Estimated by a model fitted to DFT

platinum tetrafluoride (110) on tin tungstate (010) by ML-estimated r²SCAN+rVV10 => ideal work of separation 0.87 J/m²
Fddd TiGe2(111) on P21/m ZrTe3(001) by ML-estimated r²SCAN+rVV10 => ideal work of separation 0.62 J/m²
palladium(001) bonded to hafnium oxide (101) (tetragonal zirconia structure) by ML-estimated r²SCAN+rVV10 (remark: this method failed a lab check: a work of adhesion's change between two substrates) => ideal work of separation 1.36 J/m²
Fm-3m NbN(100) on Fm-3m Rh(111) by ML-estimated r²SCAN+rVV10 => ideal work of separation 3.88 J/m²
aluminum(111) on CaMg₂As₂(0001) by ML-estimated r²SCAN+rVV10 (remark: this method failed a lab check: work of separation) => ideal work of separation 0.81 J/m²
CaIn₂P₂(101̄0) on barium magnesium fluoride (010) by ML-estimated r²SCAN+rVV10 => ideal work of separation 0.42 J/m²
V₃Sb(110) on germanium(111) by ML-estimated r²SCAN+rVV10 (remark: this method failed a lab check: work of separation) => ideal work of separation 4.32 J/m²
thallium(0001) bonded to N-terminated molybdenum mononitride (112̄0) (δ-MoN type) by ML-estimated r²SCAN+rVV10 (remark: this method has passed no lab check, and failed one on pairs that react) => ideal work of separation 0.85 J/m²